According to ML-RPBE, the (101) surface plane of Pd2Ni4Al4Hf3 (space group Pc) has an adsorption energy of atomic hydrogen at the GGA-RPBE level of -0.7 eV.

According to an ML model of the study of adsorption in HSE06 (starting from r2SCAN's structures), the (10-11) surface plane of Ga3MoTm2 (space group R-3m) has a hybrid-DFT (HSE06) adsorption energy for *Cl of -2.3 eV.